A fitted model's guesses for known or invented materials

Ba2TeS (Pmmn) by ML-HSE06 => electronic permittivity 4.9
Ru$_2$P deposited on GaN(000$\bar{1}$) by ML-r2SCAN => interface energy 1.8 J/m²
CsNa2Tm(PO4)2 (P-3m1), V on Tm's site by ML-HSE06 (remark: further charges may be stable; 4f levels left out) => transition level above valence band (0/-1) 4.4 eV
Ti$_3$TlGa$_2$Te$_3$ (No. 129), (100) surface by ML-r2SCAN => work function 4.3 eV
Zr$_4$Bi$_2$SbAs (No. 63) by ML-r2SCAN => plasma frequency 2.1 eV
junction between β-Al$_{0.5}$In$_{0.25}$Ga$_{1.25}$O$_3$ and β-AlGa$_{0.75}$In$_{0.25}$O$_3$ on β-AlIn$_{0.25}$Ga$_{0.75}$O$_3$($\bar{2}$01) by an ML model of a dielectric-dependent hybrid + SOC (remark: this method failed a lab check) => hole barrier from the first layer into the second 0.2 eV
PdAl$_6$ (No. 63), (111) surface by ML-r2SCAN => surface energy 0.9 J/m2
LaGaSi2 (P-3m1), Ga and Si on each other's sites, charge: 0 by ML-r2SCAN => energy to exchange two nearby atoms 0.3 eV
Na$_6$LaTaO$_8$ (No. 3) by ML-HSE06 => predicted band gap 3.8 eV
Sr$_5$Sn$_2$Sb$_6$ (No. 55) by ML-r2SCAN and r2SCAN+rVV10 => static dielectric constant 18
junction between Ga$_{0.75}$In$_{0.25}$As and AlSb on InP(001) by ML-HSE06 + SOC (remark: this method failed a lab check) => hole barrier from the first layer into the second -0.3 eV
Mn2FeInC (P4/mmm), (001) surface by ML-r2SCAN => work function 4.2 eV